Output of a DFT surrogate for possibly hypothetical materials (not calculations)

ML-r2SCAN run on amorphous SiO2/HfO2 with an oxide layer of 50% Ca and 50% U (remark: a learned potential made the glass; this method failed a lab check; the HfO2 is largely crystalline) finished: threshold shift = -0.382 V